ML-r2SCAN predicts that Y$_3$ScZn$_2$ in Pmc2$_1$ has an elastic tensor component C$_{66}$ of 40.3 GPa. ML-r2SCAN+U gives NaCo7F16 in I422 an elastic tensor component C$_{66}$ of 30.2 GPa. ML-r2SCAN gives La$_2$Pd$_2$Sn in P4/mbm an elastic tensor component C$_{66}$ of 32.0 GPa. ML-r2SCAN predicts that Ta$_4$Be$_2$SiMo$_2$As$_2$P$_4$ in Immm has an elastic tensor component C$_{66}$ of 139.0 GPa.